Estimates for ideal, clean interfaces

We ran ML-r2SCAN+rVV10 on Cu(111) (Fm-3m)/Ba3SnO(111) (Pm-3m) and found that its work of separation (WoS) is 1.93 J/m².

When P63/mmc PtSb(10-10) on Fm-3m Ni(111) is calculated with ML-r2SCAN+rVV10, the work of separation (WoS) is 2.4 J/m².

We ran ML-r2SCAN+rVV10 on Ni3N(11-21) (P6322)/NaCl(100) (Fm-3m) (remark: this method failed a lab check: work of separation) and found that its work of separation (WoS) is 0.51 J/m².

We ran ML-r2SCAN+rVV10 on V2AlC(10-10) (P63/mmc)/ZrCl2(0001) (R3m) (remark: this method failed a lab check: work of separation) and found that its work of separation (WoS) is 0.16 J/m².

We ran ML-r2SCAN+rVV10 on olivine-structured BeAl2O4(100) covered by Al(001) (remark: this method failed a lab check: a work of adhesion's change between two substrates) and found that its interfacial cleavage energy is 1.65 J/m².

When P4/mmm FePd(101) on P-6m2 ZrTe(10-10) is calculated with ML-r2SCAN+rVV10, the work of separation (WoS) is 1.38 J/m².

When ScSi(010) (Cmcm)/CoAl(110) (Pm-3m) is calculated with ML-r2SCAN+rVV10, the work of separation (WoS) is 2.78 J/m².

We ran ML-r2SCAN+rVV10 on Sn(101) (I41/amd)/LaInO3(110) (Pnma) (remark: this method failed a lab check: work of separation) and found that its work of separation (WoS) is 0.95 J/m².

When CoPt(100) (P4/mmm)/Gd3NbO7(100) (Cmcm) is calculated with ML-r2SCAN+rVV10 (remark: this method failed a lab check: work of separation), the work of separation (WoS) is 1.8 J/m².

We ran ML-r2SCAN+rVV10 on InBO3(10-14) (R-3c)/ZnTiO3(10-14) (R-3) and found that its work of separation (WoS) is 1.48 J/m².

We ran ML-r2SCAN+rVV10 on Pb(001) on TaN-ended Ta2N(11−21) (ε-Fe2N structure) (remark: this method has passed no lab check, and failed one on pairs that react) and found that its interfacial cleavage energy is 1.87 J/m².

When Sr4As2O(001) (I4/mmm)/Ca3PN(100) (Pm-3m) is calculated with ML-r2SCAN+rVV10, the work of separation (WoS) is 0.94 J/m².

We ran ML-r2SCAN+rVV10 on NbGa3(101) (I4/mmm)/YAlO3(110) (Pnma) (remark: this method failed a lab check: work of separation) and found that its work of separation (WoS) is 1.06 J/m².

When Ni3C(01-12) (R-3c)/KBr(110) (Fm-3m) is calculated with ML-r2SCAN+rVV10 (remark: this method failed a lab check: work of separation), the work of separation (WoS) is 0.8 J/m².

When PtSn(10-10) (P63/mmc)/Ru2Si(100) (Pnma) is calculated with ML-r2SCAN+rVV10, the work of separation (WoS) is 2.93 J/m².

When SrBi2Ta2O9(100) (Cmc21)/PbI2(0001) (P63mc) is calculated with ML-r2SCAN+rVV10, the work of separation (WoS) is 0.26 J/m².

When Ca-terminated orthorhombic perovskite-structured CaTiO3(010) covered by Cu(111) is calculated with ML-r2SCAN+rVV10 (remark: this method failed a lab check: a work of adhesion's change between two substrates), the interfacial cleavage energy is 0.89 J/m².

We ran ML-r2SCAN+rVV10 on Pm-3m TbMg(100) on P63/mcm Hf5Ge3(10-10) and found that its work of separation (WoS) is 2.93 J/m².

We ran ML-r2SCAN+rVV10 on Cr(111) (Im-3m)/V6Si5(110) (Ibam) and found that its work of separation (WoS) is 4.11 J/m².

When Nb6C5(021) (C2/m)/NbSe2(0001) (P63/mmc) is calculated with ML-r2SCAN+rVV10, the work of separation (WoS) is 1.61 J/m².

When HfSe3(001) (P21/m)/BaSrTi2O6(110) (I4mm) [perovskite (100)] is calculated with ML-r2SCAN+rVV10, the work of separation (WoS) is 0.49 J/m².

When Pm-3m LaPd3(100) on P21/m ZrSe3(001) is calculated with ML-r2SCAN+rVV10 (remark: this method failed a lab check: work of separation), the work of separation (WoS) is 1.62 J/m².

When P63/mmc Re(0001) on P4/nmm InBi(102) is calculated with ML-r2SCAN+rVV10, the work of separation (WoS) is 2.28 J/m².

We ran ML-r2SCAN+rVV10 on Ta-terminated TaN(0001) (tungsten carbide type) covered by Co(0001) (remark: this method has passed no lab check, and failed one on pairs that react) and found that its interfacial cleavage energy is 5.85 J/m².

When NiSi2(110) (Fm-3m)/AgInSe2(101) (I-42d) is calculated with ML-r2SCAN+rVV10 (remark: this method failed a lab check: work of separation), the work of separation (WoS) is 0.92 J/m².

We ran ML-r2SCAN+rVV10 on Fm-3m YH2(111) on Pm-3m TiTc(110) and found that its work of separation (WoS) is 2.49 J/m².

When P21/m ZrTe3(10-1) on F-43m SiGe(110) is calculated with ML-r2SCAN+rVV10 (remark: this method failed a lab check: work of separation), the work of separation (WoS) is 1.39 J/m².

When PdCoO2(01-12) (R-3m)/PrOI(001) (P4/nmm) is calculated with ML-r2SCAN+rVV10 (remark: this method failed a lab check: work of separation), the work of separation (WoS) is 0.33 J/m².

We ran ML-r2SCAN+rVV10 on Co2FeAl(100) (Fm-3m)/ZrN(100) (Fm-3m) and found that its work of separation (WoS) is 2.72 J/m².

We ran ML-r2SCAN+rVV10 on GdGaO3(001) (Pnma)/CaP(10-10) (P-62m) and found that its work of separation (WoS) is 1.75 J/m².

When TaB2(0001) (P6/mmm)/CaCd2Sb2(0001) (P-3m1) is calculated with ML-r2SCAN+rVV10 (remark: this method failed a lab check: work of separation), the work of separation (WoS) is 2.38 J/m².

When PdHg(111) (P4/mmm)/Ti(0001) (P63/mmc) is calculated with ML-r2SCAN+rVV10, the work of separation (WoS) is 3.79 J/m².